At the ML-r2SCAN+U level, terbium manganese nickel oxide (Tb2MnNiO8) [I41/a] shows a conduction-band effective mass of 2.24 m₀. At the ML-r2SCAN meta-GGA level, amorphous Sn55Mo45 oxide (remark: a learned potential made the glass) shows a static relative permittivity of 13.1. At the ML-r2SCAN meta-GGA level, Rb2BiTeO4(PO4) [Ibca] (at 300 K) shows an isotopically pure lattice thermal conductivity of 0.75 W/m·K. According to ML-HSE06 hybrid DFT, amorphous S66Mg20Al14 oxynitride with 23% N (remark: a learned potential made the glass) has an estimated band gap E_g including band-tail states of 4.45 eV. According to ML-r2SCAN+D3, Ga–Ge–Si–Te–S glass (3 at.% Ga, 23 at.% Ge, 7 at.% Si, 16 at.% Te and 51 at.% S) (remark: a learned potential made the glass) has a formation energy per atom of -0.30 eV/atom. At the ML model of a learned potential level, Ga-Mg-O-N glass (cation ratio Ga:Mg = 71:29, N/(N+O) = 0.33) shows a ρ of 3.97 g/cm3. At the ML-r2SCAN meta-GGA level, zirconium nitride (Zr2N) [Pbcm] shows a plasma energy ħω_p (r2SCAN) of 2.90 eV. At the ML-r2SCAN+rVV10 level, amorphous Te51Si32Ge17 oxide (remark: a learned potential made the glass) shows a formation energy per atom of -1.77 eV/atom. At the ML-HSE06 hybrid DFT level, TaLaSiOx glass (Ta:La:Si = 56:38:6) (remark: a learned potential made the glass) shows an estimated band gap E_g including band-tail states of 4.99 eV. According to ML-r2SCAN+rVV10, PtSi(100) with a Rb2O(111) overlayer (remark: this method failed a lab check) has a work of separation per unit area of 0.86 J m-2. According to ML-r2SCAN meta-GGA, a Nb4Cu7AgGe3W(001) slab [P1] has a surface energy of 1.71 J m-2. At the ML-r2SCAN meta-GGA level, yttrium gold oxide (YAu3O6) [I41/a] shows a formation energy from the elements of -1.14 eV/atom. According to ML-r2SCAN with HSE06's shift, amorphous Hf78Ti12Al10 oxide (remark: a learned potential made the glass; this method failed a lab check) has an estimated Tauc optical gap of 4.36 eV. At the ML-r2SCAN meta-GGA level, As–S glass (11 at.% As and 89 at.% S) (remark: a learned potential made the glass) shows a static relative permittivity of 5.30. At the ML-r2SCAN+rVV10 with HSE06 band edges level, AlGaAs2(100) [zincblende (110)]/Ca4Al6O13(100) shows a barrier height for holes going from AlGaAs2 to Ca4Al6O13 of 2.49 eV. According to ML-HSE06 hybrid DFT, a tellurium self-interstitial in cadmium telluride (CdTe) [F-43m] (remark: further charges may be stable) has a transition level ε(0/+1) measured from the VBM of 0.37 eV. According to ML-r2SCAN meta-GGA, a neutral oxygen monovacancy in strontium ruthenium tantalum oxide (Sr2RuTaO6) [Fm-3m] (O-rich) has a formation enthalpy of 4.99 eV. According to ML-DFT (PBEsol), rubidium gallium hydride (Rb6GaH8) [Fm-3m] has a bulk modulus K of 12.5 GPa. At the ML-r2SCAN meta-GGA level, Hf3Sc2Ga4Ag9 intermetallic [C2/m] shows a room-temperature resistivity of 41.7 μΩ·cm. At the ML-r2SCAN meta-GGA level, the (001) surface of NbPd6In [P4/mmm] shows a vacuum work function of 4.37 eV. At the ML-r2SCAN meta-GGA level, a (001) slab of lithium molybdenum oxide (Li3MoO4) [Pmmn] shows a valence band maximum below the vacuum level of 2.99 eV. At the ML-HSEsol level, bismuth vanadium oxide (BiVO4) [Pnna] shows a total (electronic + ionic) dielectric constant of 45.6. According to ML-r2SCAN meta-GGA, a (101) slab of cesium rubidium titanium telluride (Cs4Rb2Ti2Te7) [P21/c] has a valence band maximum below the vacuum level of 3.82 eV. According to ML-r2SCAN meta-GGA, the (113) surface of VWO5 [Pnma] has a valence band maximum below the vacuum level of 6.37 eV.